Values estimated by a neural network for possibly hypothetical materials

With ML-DFT-r2SCAN, we obtain for ZrC in contact with GaSb(110) an energy per unit interface area of 0.55 J m⁻².
Calculations on BeCu in contact with β-Ga2O3(100) with ML-DFT-r2SCAN yield an energy per unit interface area of -2.31 J m⁻².
With ML-DFT-r2SCAN, we obtain for V3Ir in contact with InGaAs2(001) an energy per unit interface area of 1.21 J m⁻².
With ML-DFT-r2SCAN, we obtain for PtGa2 on CdZnTe2(110) an energy per unit interface area of 0.77 J m⁻².
Calculations on ScNiGa2 on AlSb(110) with ML-DFT-r2SCAN yield an energy per unit interface area of 0.70 J m⁻².
With ML-DFT-r2SCAN, we obtain for Sc5Si3 in contact with diamond(111) an energy per unit interface area of 2.85 J m⁻².
With ML-DFT-r2SCAN, we obtain for CrCo2Ga in contact with BP(001) an energy per unit interface area of 1.76 J m⁻².
With ML-DFT-r2SCAN, we obtain for La4Rh3 on ZnO(0001) an energy per unit interface area of -3.69 J m⁻².
Calculations on Hf3Ge2 in contact with BP(001) with ML-DFT-r2SCAN yield an energy per unit interface area of 1.13 J m⁻².
With ML-DFT-r2SCAN, we obtain for PtCoO2 in contact with AlGaN2(10-10) an energy per unit interface area of -0.74 J m⁻².
Calculations on Zr3Si2 on O-terminated diamond(001) with ML-DFT-r2SCAN yield an energy per unit interface area of -4.73 J m⁻².
With ML-DFT-r2SCAN, we obtain for ZrZn in contact with InAlP2(001) an energy per unit interface area of -0.47 J m⁻².
With ML-DFT-r2SCAN, we obtain for TaN on ZnTe(001) an energy per unit interface area of -0.47 J m⁻².
Calculations on TiC in contact with InP(110) with ML-DFT-r2SCAN yield an energy per unit interface area of 0.64 J m⁻².
With ML-DFT-r2SCAN, we obtain for FeB4 in contact with AlSb(001) an energy per unit interface area of 1.49 J m⁻².
Calculations on ScPd2Ga in contact with CdTe(110) with ML-DFT-r2SCAN yield an energy per unit interface area of 0.24 J m⁻².